These calculated values have been blurred a little, so none is exact

When a S monovacancy adjacent to a N-for-S substitution in 2H-MoS<sub>2</sub> is calculated with approximate hybrid DFT (HSE06), the binding energy (isolated defects minus complex) for Fermi energy at the valence band edge is 1.14 eV. We ran approximate hybrid DFT (HSE06) on Lu on Hf's site next to Ta on Hf's site in monoclinic HfO2 (P21/c) and found that its (0/-1) thermodynamic transition level above the valence band edge is 4.44 eV. When C-vacancy-assisted migration of C-site B in CTa (Fm-3m, No. 225) (rock-salt) is calculated with approximate DFT (r2SCAN), the migration energy (E<sub>m</sub>) for three-dimensional transport is 4.14 eV. We ran approximate hybrid DFT (HSE06) on an O monovacancy adjacent to an Al-for-Si substitution in low quartz (O<sub>2</sub>Si) and found that its binding energy (isolated defects minus complex) for Fermi energy at the conduction band edge is 0.18 eV. When a P-for-Si substitution adjacent to a N-for-C substitution in 4H-CSi (P6<sub>3</sub>mc, No. 186) is calculated with approximate hybrid DFT (HSE06), the binding energy (isolated defects minus complex) for (N<sub>C</sub>–P<sub>Si</sub>) (q = +2) formed from N<sub>C</sub> (q = +1) + P<sub>Si</sub> (q = +1) is -1.21 eV. We ran approximate hybrid DFT (HSE06) on a Zn-for-Ga substitution adjacent to a Be-for-Ga substitution in beta-Ga<sub>2</sub>O<sub>3</sub> (C2/m, No. 12) and found that its binding energy (isolated defects minus complex) for (Be<sub>Ga</sub>–Zn<sub>Ga</sub>) (q = 0) formed from Be<sub>Ga</sub> (q = 0) + Zn<sub>Ga</sub> (q = 0) is 0.2 eV. When a La-for-Zr substitution adjacent to a La-for-Zr substitution in ordered Hf<sub>0.5</sub>Zr<sub>0.5</sub>O<sub>2</sub> (Pc, No. 7) (chemically ordered alloy) is calculated with approximate hybrid DFT (HSE06) (remark: La_Zr–La_Zr(+1) has rearranged away from the named sites; the host may rearrange around La_Zr–La_Zr(+1); a lower state of La_Zr–La_Zr(+1) may be missing; the host may rearrange around La_Zr(+1)), the binding energy (isolated defects minus complex) for (La<sub>Zr</sub>–La<sub>Zr</sub>) (q = +1) formed from La<sub>Zr</sub> (q = 0) + La<sub>Zr</sub> (q = +1) is 1.27 eV. We ran approximate DFT (r2SCAN) on Ga-vacancy-assisted migration of Ga-site Al in GaSb (F-43m, No. 216) (zinc-blende, 3- charge state) and found that its migration energy (E<sub>m</sub>) for three-dimensional transport is 2.17 eV. We ran approximate DFT (r2SCAN) on Fe migration by the interstitial mechanism in GeO2 (P3121) (α-quartz, charge +2, unpaired electrons: 4) and found that its migration energy barrier along the [0 0 1] direction is 0.37 eV. We ran approximate DFT (r2SCAN) on vanadium interstitial migration in Al<sub>2</sub>O<sub>3</sub> (R-3c, No. 167) (corundum, 2+ charge state, unpaired electrons: 3) and found that its migration energy barrier along the [0 0 1] direction is 3.62 eV. We ran approximate hybrid DFT (HSE06) on a Ti-for-Al substitution adjacent to an O-for-N substitution in wurtzite AlN and found that its binding energy (isolated defects minus complex) for (O<sub>N</sub>–Ti<sub>Al</sub>) (q = +1) formed from O<sub>N</sub> (q = +1) + Ti<sub>Al</sub> (q = 0) is 0.1 eV. When O-vacancy-assisted migration of O-site F in O<sub>2</sub>Ti (I4<sub>1</sub>/amd, No. 141) (anatase, 3+ charge state) is calculated with approximate DFT (r2SCAN) (remark: The guest and the vacancy have formal charges of one sign, so they may repel, and be kept together only by the definition; The lowest form's or the saddle's largest moves, in the smaller cell and then in HSE06, add up to over 0.8 Å, so HSE06's value is less sure), the migration energy (E<sub>m</sub>) for three-dimensional transport is 1.43 eV. We ran approximate hybrid DFT (HSE06) on interstitial H adjacent to a substitutional C dopant in c-Si and found that its (+1/0) thermodynamic transition level above the valence band edge is -0.19 eV. We ran approximate hybrid DFT (HSE06) on Mg on B's site next to Mg on B's site in BN (F-43m) and found that its binding energy (isolated defects minus complex) for (Mg<sub>B</sub>–Mg<sub>B</sub>) (q = -1) formed from Mg<sub>B</sub> (q = -1) + Mg<sub>B</sub> (q = 0) is 0.81 eV. We ran approximate hybrid DFT (HSE06) on interstitial F adjacent to a N-for-O substitution in monoclinic O<sub>2</sub>Zr (remark: N_O–F_i(+6) can rearrange into a lower defect; the host may rearrange around N_O–F_i(+6); N_O–F_i(+6) may not be converged; N_O–F_i can rearrange into a lower defect; F_i(+1) can rearrange into a lower defect; F_i can rearrange into a lower defect) and found that its binding energy (isolated defects minus complex) for (N<sub>O</sub>–F<sub>i</sub>) (q = +6) formed from N<sub>O</sub> (q = +5) + F<sub>i</sub> (q = +1) is 1.22 eV. When an O-for-S substitution adjacent to a Cl-for-S substitution in 2H-S<sub>2</sub>W (P6<sub>3</sub>/mmc, No. 194) is calculated with approximate hybrid DFT (HSE06), the binding energy (isolated defects minus complex) for (Cl<sub>S</sub>–O<sub>S</sub>) (q = 0) formed from Cl<sub>S</sub> (q = 0) + O<sub>S</sub> (q = 0) is 0.35 eV.